Crystal & Theory & Specific interface energy γ$_i$ [J m-2] \\
\hline
BePd–GaN(0001) interface & ML-r²SCAN & 0.75 \\
Ta$_2$Ni–Ga$_2$AsP(001) interface & ML-r²SCAN & 0.60 \\
TaV$_2$–ZnO(10$\bar{1}$0) interface & ML-r²SCAN & -0.47 \\
Ni$_3$Ge–AlGaN$_2$(0001) interface & ML-r²SCAN & 1.74 \\
V$_3$B$_2$–Si(100) interface, with segregated P & ML-r²SCAN & 1.22 \\
RuZn$_3$–BAs(001) interface & ML-r²SCAN & 0.91 \\
ScSn2 on AlP(001) & ML-r²SCAN & 0.30 \\
RhPb–GaP(100) interface & ML-r²SCAN & 0.56 \\
YIr$_2$–AlP(110) interface & ML-r²SCAN & 0.58 \\
CuAl–Si(100) interface, with segregated Sn & ML-r²SCAN & 1.18 \\
Pd–3C-SiC(100) interface & ML-r²SCAN & -0.37 \\
Zr3Si2 on Ge(001) & ML-r²SCAN & 0.43 \\
LaPd3 on AlP(110) & ML-r²SCAN & 0.35 \\
TaS$_2$–3C-SiC(110) interface & ML-r²SCAN & 1.65 \\
Zr3Si2 on InGaAs2(001) & ML-r²SCAN & 0.00 \\
ScGa–ZnO(10$\bar{1}$0) interface & ML-r²SCAN & -3.57 \\